Values estimated by a neural network for possibly hypothetical materials (not first-principles results).

Ga0.875Al0.125As/GaSb0.5P0.5 heterojunction (substrate: GaAs(001)) by ML-HSE06+SOC (remark: this method failed a lab check) => ΔE_c (GaP0.5Sb0.5 relative to Al0.125Ga0.875As) 0.3 eV
In0.625Al0.375As0.625Sb0.375/In0.25Al0.75As0.125Sb0.875 heterojunction (substrate: GaSb(001)) by ML-HSE06+SOC (remark: this method failed a lab check) => ΔE_c (In0.25Al0.75As0.125Sb0.875 relative to In0.625Al0.375As0.625Sb0.375) 0.8 eV
GaAs/GaAs0.0625Sb0.9375 on AlAs0.3125P0.6875(001) by ML-HSE06+SOC (remark: this method failed a lab check) => ΔE_c (GaAs0.0625Sb0.9375 relative to GaAs) -0.1 eV
In0.625Al0.1875Ga0.1875As/In0.75Ga0.25As on InP(001) by ML-HSE06+SOC (remark: this method failed a lab check) => ΔE_c (In0.75Ga0.25As relative to In0.625Al0.1875Ga0.1875As) -0.3 eV
In0.125Al0.75Ga0.125N/Ga0.125Al0.875N heterojunction (substrate: AlN(10−10)) by ML-HSE06+SOC (remark: this method failed a lab check) => ΔE_c (Al0.875Ga0.125N relative to In0.125Al0.75Ga0.125N) 0.7 eV
Ge/Ge0.03125Si0.96875 heterojunction (substrate: Cd0.625Mg0.375S(110)) by ML-HSE06+SOC (remark: this method failed a lab check) => ΔE_c (Si0.96875Ge0.03125 relative to Ge) -0.2 eV
Ga0.75Al0.25As/Zn0.8125Cd0.1875S0.75Te0.25 heterojunction (substrate: GaAs(001)) by ML-HSE06+SOC (remark: this method failed a lab check) => ΔE_c (Zn0.8125Cd0.1875S0.75Te0.25 relative to Al0.25Ga0.75As) -0.2 eV
AlSb/Zn0.1875Cd0.5Mg0.3125Te heterojunction (substrate: ZnSe(001)) by ML-HSE06+SOC (remark: this method failed a lab check) => ΔE_c (Zn0.1875Cd0.5Mg0.3125Te relative to AlSb) 0.0 eV